Estimates, from a fitted model

Columns: ML-estimated hardness [GPa]; ML-estimated volume per atom [Å³/atom]; ML-estimated ΔH_f [eV/atom]; ML-estimated coefficient of thermal conductivity [W/(m K)]
Al1 Mo1 Ta1 W1 | 8.3 15.83 -0.24 22.3
DyBIr3 | 9.3 14.60 -0.66 15.6
Tl8.1Cs0.9NdSe6 | 0.88 31.1 -0.70 0.390
Co8 Ni5 | 1.49 11.00 -0.04 139
Mg3 Nb1 | 1.94 20.1 0.03 32.2
Al0.1Cr4.02Ti0.98Nb0.9 | 9.3 13.87 -0.05 27.6
C12 I10 O1 | 1.82 24.9 0.24 1.70
Ge1 Ti1 (Fm-3m) | 9.1 16.30 -0.67 8.3
C2/c AuSbS4 | 1.27 24.1 -0.12 2.35
B1 Fe1 Mn1 Ni1 | 8.8 9.81 -0.27 12.3
Cd1 O9 Sr3 Ta2 (P-3m1) | 7.8 13.67 -3.07 2.06
P4/nmm LaAg0.5Au0.5Sb2 | 2.09 26.1 -0.81 19.6
NaNbCu2Se4 | 2.18 25.9 -0.72 2.03
H24 Ni1 O18 Sb2 (P3) | 0.64 8.37 -1.11 1.68
Ce1 Cs1 S3 Sr1 | 1.83 31.2 -2.24 1.19
Ti2Al0.55Sn0.45C | 4.33 14.24 -0.78 33.3
Pt0.92Sb0.08 | 1.46 15.51 -0.02 21.5
Si8P6O7 | 9.9 16.94 -1.58 12.9
Mn2 Si2 Sr1 | 6.5 18.82 -0.40 5.2
Fe5 Ni2 Si1 | 4.41 11.68 -0.20 20.9
Li2 Si1 Sr1 | 2.42 22.6 -0.33 2.24
MnBi0.9Ga0.1 | 1.67 24.1 -0.06 5.2
Ga8 Gd3 Mn2 Pt15 | 5.2 16.54 -0.80 12.4
La3Al5O12 | 13.2 12.21 -3.62 6.8
B1 P2 Pd4 Pt2 | 4.70 13.44 -0.45 17.6
Hf1 O2 W1 | 12.9 11.85 -2.18 12.3
Ir5 Ni8 | 2.28 12.27 0.01 52
Mg0.9Sr0.1N0.98 | 7.4 12.09 -0.76 4.73
ZnPt2Se3 | 2.52 20.1 -0.50 2.64
Au10 Zr7 | 3.34 18.86 -0.59 15.1
TiN0.9212S0.0188 | 20.5 9.71 -1.78 48.2
Mg1 Yb1 | 0.71 30.0 -0.14 32.1